Surrogate-model predictions

Co2Si(101) (Pnma) grown on TlI(111) (Cmcm) by ML-estimated r2SCAN+rVV10 (remark: this method failed a lab check: work of separation) -> work of separation 1.16 J/m^2
TiO2(112) (I41/amd) grown on BaMoO4(001) (I41/a) by ML-estimated r2SCAN+rVV10 -> work of separation 1.05 J/m^2
RbPrSe2(0001) (R-3m) grown on SiC(110) (F-43m) by ML-estimated r2SCAN+rVV10 -> work of separation 0.44 J/m^2
TmIn3(100) (Pm-3m) grown on Ag2F(10-10) (P-3m1) by ML-estimated r2SCAN+rVV10 -> work of separation 2.65 J/m^2
Pnma Ca2Ge(001) on Fm-3m RbF(100) by ML-estimated r2SCAN+rVV10 -> work of separation 0.61 J/m^2
Hf(0001) (P63/mmc) grown on MnAl(001) (P4/mmm) by ML-estimated r2SCAN+rVV10 -> work of separation 4.15 J/m^2
ScPtSb(110) (F-43m) grown on GaN(110) (F-43m) by ML-estimated r2SCAN+rVV10 -> work of separation 2 J/m^2
MgCu2(100) (Fd-3m) grown on MnF2(100) (P42/mnm) by ML-estimated r2SCAN+rVV10 (remark: this method failed a lab check: work of separation) -> work of separation 1.49 J/m^2